Estimated by a model fitted to DFT

ML-predicted HSE06 run on elemental silicon, zinc–iron defect pair (Zn_Si–Feᵢ) (remark: shallow levels aren't counted) finished: donor level (+1/0) above E_v = 0.15 eV
surrogate HSE06 run on germanium, chromium–hydrogen defect pair (Crᵢ–Hᵢ) (remark: shallow levels aren't counted) finished: donor level (+1/0) above E_v = 0.43 eV
ML-HSE06 run on monoclinic ZrO2 (P21/c), Ta on Zr's site next to interstitial Cu (remark: shallow levels aren't counted) finished: acceptor level (0/−1) above E_v = 4.76 eV
ML-HSE06 run on monoclinic HfO2 (P21/c), C on O's site next to W on Hf's site (remark: shallow levels aren't counted) finished: triple acceptor level (−2/−3) above E_v = 5.64 eV
surrogate HSE06 run on α-Al2O3 (R-3c), Nb on Al's site next to Zn on Al's site (remark: shallow levels aren't counted) finished: double acceptor level (−1/−2) above E_v = 7.48 eV
surrogate HSE06 run on α-quartz silicon(IV) oxide, tin–potassium defect pair (Sn_Si–Kᵢ) (remark: shallow levels aren't counted) finished: transition level (+1/−1) above E_v = 4.98 eV
ML-HSE06 run on rutile TiO2 (P42/mnm), Fe on Ti's site next to interstitial vanadium (V, which isn't a vacancy) (remark: shallow levels aren't counted) finished: transition level (+4/+3) above E_v = 0.33 eV
estimated HSE06 run on monoclinic gallium sesquioxide, selenium–copper defect pair (Se_O–Cuᵢ) (remark: shallow levels aren't counted) finished: double donor level (+2/+1) above E_v = 1.9 eV